Estimates, from a fitted model

For each compound: ML-estimated Debye temperature [K]; ML-estimated volume modulus [GPa]; ML-estimated volume per atom [Å³/atom]; ML-estimated highest phonon frequency [THz]; ML-estimated hardness H [gigapascals]
YbPd₄As₁₂ is 256 101 19.3 7.99 5.9
SbS is 202 26.8 25 9.06 1.00
Ga₅TmW is 319 106 17.4 8.15 4.04
TaHfZr is 163 113 21 6.04 3.00
Ag₂BaTe₂ is 148 39.2 30 4.10 0.90
Al₃Cu₀.₁B₀.₉ is 532 106 14.1 18.7 5.9
SrAgMoRhO₇ is 299 74 13.8 25.8 4.74
NiRh₂B₂ is 440 247 10.0 20.2 10.3
LuCdMn₄ is 302 93 16.7 7.99 5.1
Fe₀.₈₂Co₀.₁₈Sb₂S₄ is 242 37.4 22 11.0 1.48
Eu₂Ir₂Se₇ is 202 68 22 7.01 3.04
Gd₃Pr₂Si₄ [Pnma] is 294 70 24 9.07 4.35
Pd₀.₂₄Rh₀.₇₆ is 438 243 14.0 6.92 1.03
V₅Ni₂₄ is 450 200 11.2 8.48 2.95
Li₂PtIn is 233 79 15.7 11.4 2.05
Cr₁.₇₁Fe₀.₂₉GeC [P6₃/mmc] is 494 178 11.2 19.3 4.38
Mn₂.₁₇W₀.₈Fe₀.₃Ge is 387 165 13.2 9.35 8.2
Ag₂TeGa₂SC is 210 51 20 23.6 2.71
Ta₂Te₂O₇ is 311 80 14.4 24.8 6.5
CsTa₂O₆ is 343 123 15.4 28.3 7.5
H₀.₄₆VS₁.₈₅Te₀.₁₅ is 314 52 16.6 33.4 3.33
Nd₂P₅Pd₃ [Ibam] is 320 120 17.6 11.2 6.4
LiY is 256 29.7 27 7.97 0.487
Sm₂Y₄Ti₄Te₄S₁₃ is 267 54 23 11.3 2.28